# Estimates from a network trained on simulations for known or invented materials

Calculations on ordered Al0.75Ga0.25N [Pmm2, no. 25] with ML-hybrid DFT (HSE06) yield an electronic permittivity of 4.38.
Calculations on a fluorine substitutional on sulfur in BiFeS [P21/c, no. 14] (at the chemical potential limit most favorable to the defect) with ML-r²SCAN with HSE06 band edges (remark: further charges may be stable) yield a formation energy with Fermi level in mid gap of 1.74 eV.
With ML-DFT (r2SCAN), we obtain for Li2GeP2O8 [P63mc, no. 186] an energy of formation of -2.27 eV per atom.
Calculations on ordered CdSe0.25S0.75 [Pmn21, no. 31] with ML-r²SCAN+rVV10 yield a hole mass of 1.08 m_e.
With ML-r²SCAN+rVV10, we obtain for Ca2Pb3Si3O11 [P-6] a bulk modulus of 67 GPa.
With ML-r²SCAN+rVV10, we obtain for a lanthanum bromide (10-10) (P63/m)/tin dioxide (100) (P42/mnm) junction, coincidence cell 2 (remark: this method failed a lab check) a work of separation of 0.35 J/m².
Calculations on Ti6ON2(113) surface [Pnnm, no. 58] with ML-DFT (r2SCAN) yield a surface energy of 2.49 J/m².
With ML-DFT (r2SCAN), we obtain for Al3Nb5(111) surface [I4/mcm, no. 140] a surface energy of 2.33 J/m².
With ML-r²SCAN+rVV10, we obtain for amorphous Si–Al–O–N (33.9 at.% Si, 6 at.% Al, 26.4 at.% O and 33.6 at.% N) (remark: a learned potential made the glass) a Young's modulus of 181 GPa.
With ML-r²SCAN+rVV10, we obtain for amorphous Fe46Si20Ca17Ti17 oxide (remark: a learned potential made the glass) a Young's modulus of 84 GPa.
Calculations on LaMg (100) (Pm-3m) on cadmium tin arsenide (100) (I-42d) with ML-r²SCAN+rVV10 with HSE06 band edges (remark: this method failed a lab check) yield an electron barrier of -0.39 eV.
With ML-DFT (r2SCAN), we obtain for NiRaO3(210) surface [P4mm, no. 99] (from the bulk band edges) an ionization potential of 4.71 eV.